Values estimated by a neural network for known or invented materials

ML-DFT (r2SCAN) run on H₆IrK₂Na [No. 12], at 300 K finished: isotopically pure lattice thermal conductivity = 2.9 W/(m K)
ML-r2SCAN+rVV10 run on Mn3V3Se8 [R3m], (11-20) surface finished: work function = 5.2 eV
ML-r2SCAN, quasi-harmonic to first order run on antiperovskite CInY₃ finished: mean linear thermal expansion at 300 K by r2SCAN = 8 10⁻⁶/K
ML-hybrid DFT (HSE06) run on InLiS₄Sr₂(1 0 0) surface [No. 11], from the bulk band edges finished: ionization energy = 5.9 eV
ML-DFT (r2SCAN) run on OH4GeBr3 [P-4m2] finished: energy of formation = -0.7 eV/atom
ML-r2SCAN+U run on O₆Sc₃V [No. 36] finished: bulk modulus = 175 GPa
ML-DFT (r2SCAN) run on CaO₃Zr [No. 88] finished: electronic permittivity by r2SCAN = 4.0
ML-r2SCAN+rVV10 run on Se-Te-Ge glass (32 at.% Te and 28 at.% Ge, balance Se) (remark: a learned potential made the glass) finished: Young's modulus = 17 GPa
an ML model of a dielectric-dependent hybrid + SOC run on KSbO3/NaNbO3 on KTaO3(001) (remark: this method failed a lab check) finished: hole barrier from the first layer into the second = -0.3 eV
ML-DFT (r2SCAN) run on Ni [No. 194], dilute Nb impurity finished: heat of solution from its element = -0.6 eV
ML-r2SCAN+rVV10 with HSE06 band edges run on CuZn(110) bonded to zircon-structured YVO₄(100) finished: electron barrier = 0.4 eV
ML-r2SCAN+rVV10 run on bilayer GeAs2Se4 (remark: this method failed a lab check) finished: work of separation = 0.33 J/m²
ML-r2SCAN+rVV10 run on amorphous Sb46Bi40Hf14 oxide (remark: a learned potential made the glass) finished: Young's modulus = 67 GPa
ML-DFT (r2SCAN) run on N₁₉Zr₁₄ [No. 63] finished: predicted band gap = 0.0 eV
ML-r2SCAN+rVV10 with HSE06 band edges run on I-42m Cu2CdGeTe4(001) on I-4 Cu2ZnSnSe4(001), fit 2 finished: valence offset (film less substrate) = 0.1 eV
ML-r2SCAN+rVV10 run on amorphous La70Si25Hf3B2 oxide (remark: a learned potential made the glass) finished: formation energy = -3.6 eV/atom
ML-DFT (r2SCAN) run on RuTaVW [No. 216] finished: predicted band gap = 0.0 eV
ML-hybrid DFT (HSE06) run on As₁₄Ba₃ [No. 14], Si_As center (remark: further charges may be stable) finished: transition level above valence band (0/-1) = 0.4 eV
ML-r2SCAN+rVV10 run on Ag₃Cs₆SbTa₂Te₁₂ [No. 9], V_Ag (q = 0) center, Ag-rich finished: defect formation energy = 1.0 eV
ML-r2SCAN+rVV10 run on Rb2Al9BiSb8Te7 [R-3m], neutral Sb vacancy, Sb-rich finished: defect formation energy = 2.6 eV
ML-r2SCAN+rVV10 run on PtF₄(110)/ScAl₃N₄(010) [wurtzite (11-20)] stack (remark: this method failed a lab check) finished: work of separation = 2.7 J/m²
ML-r2SCAN+rVV10 with HSE06 band edges run on 1L SnO contacted by Au(100) (remark: this method failed a lab check) finished: electron barrier = 1.6 eV
ML-r2SCAN+rVV10 run on C14H18F4I2N2S2 [P-1] finished: hole mass = 7 m_e
ML-DFT (r2SCAN) run on Ba4LaPd5 [P4/mmm] finished: predicted band gap = 0.0 eV